Surrogate-model predictions

| Crystal | Theory | Remark | Work of separation W$_{sep}$ [J/m^2] |
|---|---|---|---|
| film of Y$_{2}$C$_{3}$(110) on Sr$_{3}$SiO(001) | estimated r2SCAN+rVV10 | this method failed a lab check: work of separation | 2 |